Rough figures, taken from calculations and perturbed at random

approximate HSE06 gives a nearest-neighbor pair of a H_i interstitial and a N atom occupying an O site in crystalline InGaZnO4, with Ga and Zn ordered in rows (remark: N_O–H_i(+5) may not be converged) an energy of the +5/0 transition below the conduction band bottom of 2.29 eV.